Estimates, from a fitted model

For each compound: ML-estimated band gap [eV]; ML-estimated thermal conductivity k [W/mK]; ML-estimated Debye θ [kelvin]
Na2CoGe2S6, 2.16, 1.5, 250
AuSF, 1.95, 1.7, 150
ZnFeW3O8, 1.24, 4.0, 390
Ga1.2Sb0.8Te0.3, 0.75, 10, 260
Ba0.96Ag0.04F2, 5.54, 3.3, 270
TlBiO2, 2.11, 1.9, 160
SmTaHfO6, 4.29, 2.6, 430
Cr0.3Ga0.7Te1.6, 0.59, 1.6, 180
AlAs0.44P0.56, 2.16, 29, 450
DyAgSe2, 1.76, 0.9, 200
H2Cr0.98Se0.02O4, 2.49, 2.4, 300
Ca2GeSe4, 2.08, 1.5, 240
Mn0.1Cd0.9Br2 (space group R-3m, no. 166), 4.15, 1.0, 150
Sn2Pt3O8, 1.52, 9, 370
CrMoO4, 1.24, 11, 650
La3GaZnSe7, 2.19, 0.8, 230
SrZnGeO4 (space group Ama2, no. 40), 4.78, 2.4, 380
CdFeTe2, 0.97, 2.4, 170
Rb2BaNb2S11, 2.08, 0.8, 210
CoBr3 (space group P63/m), 1.88, 1.3, 140
K2Ga3AgSe6, 1.94, 0.71, 190
MnAl12(H5O12)2, 5.48, 6.8, 810
CaMg1.81Zn0.19N2, 3.11, 5.1, 620
Tm2Te3 (thulium sesquitelluride), 1.09, 1.5, 190